Output of a DFT surrogate for materials that may not exist (not simulated directly)

| Formula | Space group | Method | Volume per atom [Å³ per atom] |
|---|---|---|---|
| Ca3Zr4Sb2 | Amm2 | ML-r2SCAN meta-GGA | 27 |
| C₅H₆Cl₂BN | No. 2 | ML-r²SCAN+rVV10 | 11 |
| TiAg₁₈N₆Se₅O₁₈ | No. 1 | ML-r2SCAN meta-GGA | 15 |
| YCa₃Ge₂NO₈ | No. 14 | ML-r2SCAN meta-GGA | 13 |
| CdBa₃O₄ | No. 59 | ML-HSE06 hybrid DFT | 20 |
| Au₄Rh₂Sb | No. 139 | ML-r2SCAN meta-GGA | 18 |
| Ce₂Te₃ (cerium sesquitelluride) | No. 160 | ML-r²SCAN+rVV10 | 36 |
| SrPt6Al2 | P4/mmm | ML-r2SCAN meta-GGA | 17 |
| TiTa2Os4MnN2 | P4/mbm | ML-r2SCAN meta-GGA | 13 |
| Pd₆Ga₉MnCa₆ | No. 156 | ML-r2SCAN meta-GGA | 20 |
| Zn₃Hf₂Y₃N₂ | No. 227 | ML-r²SCAN+rVV10 | 17 |
| Ni₆BaGe₄ | No. 187 | ML-r2SCAN meta-GGA | 14 |
| Pd₄VNb₃ | No. 51 | ML-r2SCAN meta-GGA | 16 |
| CH₃CoRb₃O₇P₂ | No. 11 | ML-r²SCAN+rVV10 | 14 |
| As₆Ag₂O | No. 12 | ML-r²SCAN+rVV10 | 22 |
| RuZnTa₂ | No. 123 | ML-r2SCAN meta-GGA | 16 |